{"compound": "P7H5O2Br", "space_group": "P21", "method": "ML-r²SCAN+rVV10 shifted to the HSE06 gap", "RI at 589 nm": 2.2}
{"compound": "SrVO3Br", "space_group": "Pnma", "method": "ML-r²SCAN shifted to the HSE06 gap", "RI at 589 nm": 2.1}
{"compound": "RbIn(NH2)4", "space_group": "C2/c, No. 15", "method": "ML-r²SCAN shifted to the HSE06 gap", "RI at 589 nm": 1.7}
{"compound": "bismuthyl chloride (BiOCl)", "space_group": "P4/nmm, No. 129", "method": "ML-r²SCAN+rVV10 shifted to the HSE06 gap", "RI at 589 nm": 2.4}
{"compound": "PrEr2NpI6O22", "space_group": "C2/m", "method": "ML-r²SCAN shifted to the HSE06 gap", "RI at 589 nm": 2.0}
{"compound": "SrCo(PO4)2", "space_group": "R-3, No. 148", "method": "ML-r²SCAN+U shifted to the HSE06 gap", "RI at 589 nm": 2.5}
{"compound": "NdTa3O9", "space_group": "P21/m, No. 11", "method": "ML-r²SCAN shifted to the HSE06 gap", "RI at 589 nm": 2.2}
{"compound": "C12H12Sb2Te2", "space_group": "P-1, No. 2", "method": "ML-r²SCAN+rVV10 shifted to the HSE06 gap", "RI at 589 nm": 2.6}
{"compound": "trisodium arsenide (Na3As)", "space_group": "P21/m, No. 11", "method": "ML-r²SCAN shifted to the HSE06 gap", "RI at 589 nm": 3.2}
{"compound": "Sr2RhTaO6", "space_group": "P21/c", "method": "ML-r²SCAN shifted to the HSE06 gap", "RI at 589 nm": 2.3}
{"compound": "Ba2HfSe4", "space_group": "P21/m, No. 11", "method": "ML-r²SCAN+rVV10 shifted to the HSE06 gap", "RI at 589 nm": 2.5}
{"compound": "Na2ScCd3AgGeBr14", "space_group": "P-1, No. 2", "method": "ML-r²SCAN+rVV10 shifted to the HSE06 gap", "RI at 589 nm": 2.1}